Short answer: ML-estimated ionization energy of CsNa2Mg9Sb7 is 4.6 electron volts.